Machine-learning estimates, not calculations

Task: estimate the surrogate HSE06 result for one Mn atom in an interstitial position with P substituting for S as its nearest neighbour in 2H-MoS2 [P63/mmc] (remark: shallow levels aren't counted).
Answer: +1/0 transition level relative to the CBM (downward) 0.25 eV

Task: estimate the estimated HSE06 result for arsenic replacing a gallium atom paired with a chlorine interstitial in monoclinic Ga2O3.
Answer: fixed-charge binding energy (q = +1) 0.75 eV

Task: estimate the ML-HSE06 result for interstitial Cu next to interstitial Li in C [Fd-3m].
Answer: energy released by the reaction Cu_i(0) + Li_i(0) → Cu_i–Li_i(0) 3.08 eV

Task: estimate the ML-HSE06 result for interstitial As diffusion in Si3N4 [P63/m] (β-phase, charge +3).
Answer: activation energy for migration 0.28 eV